Neural-network predictions for known or invented materials (not calculations)

amorphous Si-Zr-Mg-O-N (cation ratio Si:Zr:Mg = 44:40:16, N/(N+O) = 0.53) | ML-r2SCAN+rVV10 (remark: a learned potential made the glass) | density: 4.12 g/cm³
RbLi5Nb6O12 [No. 157] | ML-r2SCAN | predicted band gap: 1.19 eV
TiAsO4 [No. 8] | ML-r2SCAN | mean electron mass: 2.8 electron masses
Ba8Hf3Ta4O24 [I4/mmm] | ML-r2SCAN | static permittivity: 47.2
interface between Nb3Ge and AlGaAs2(110) | ML-r2SCAN | interface energy: 0.75 J/m²
amorphous Ge13Sb19Te35Se33 | ML-r2SCAN+rVV10 (remark: a learned potential made the glass) | density: 5.19 g/cm³
Ti3CrRe2(131) slab [No. 65] | ML-r2SCAN | work function: 4.55 eV
Sr6Mn5O15 [No. 4] | ML-r2SCAN+U (remark: without LO-TO splitting) | top optical phonon: 744 cm⁻¹
RbBaCrS4 [P21/m], (100) surface | ML-RPBE | adsorption energy of O by RPBE: 1.38 eV
HgCu4SeO2 [No. 164] | ML-r2SCAN | predicted band gap: 0.00 eV
amorphous Co–Nb–Ga (78 at.% Co, 16 at.% Nb and 6 at.% Ga) | ML-r2SCAN (remark: a learned potential made the glass) | density: 8.89 g/cm³
amorphous Al69Si28Ta3 oxide | ML-HSE06 (remark: a learned potential made the glass) | predicted gap with tail states: 5.46 eV
Ni2InAlO5 [No. 187] | ML-r2SCAN+U | hole mass: 3.20 m_e
SrNi2GeSi [P4/nmm] | ML-r2SCAN | bulk modulus: 99 GPa
Hf2AgAu [No. 51] | ML-r2SCAN | energy of formation: -0.34 eV per atom
K2Na2Sc2Sn2Se9 [No. 1] | ML-r2SCAN | mean electron mass: 1.24 electron masses
SrBi2O4(100) on an InN(11-20) substrate | ML-r2SCAN+rVV10 (remark: this method failed a lab check) | work of separation: 0.72 J/m²
Ga8As7P [F-43m], Pt on As's site | ML-HSE06 (remark: further charges may be stable) | transition level above valence band (0/-1): 0.72 eV
LiMgGaP2 [No. 43], S(P), in the growth that favours it most | ML-r2SCAN with HSE06 band edges (remark: further charges may be stable) | formation energy with Fermi level in mid gap: 1.00 eV
amorphous Na0.68Ga0.23Ti0.09Ox | ML-r2SCAN with HSE06's shift (remark: a learned potential made the glass; this method failed a lab check) | predicted Tauc gap: 3.80 eV
Ca3Ag2 [No. 148] | ML-r2SCAN+rVV10 | energy of formation: -0.24 eV per atom
bilayer CrTe2 | ML-r2SCAN+rVV10 (remark: this method failed a lab check) | work of separation: 0.509 J/m²
Hf21Ti3Bi7Se(100) slab [No. 217] | ML-r2SCAN | surface energy: 1.46 J/m²
CH2CoO3 [No. 148] | ML-r2SCAN+U | predicted band gap: 3.37 eV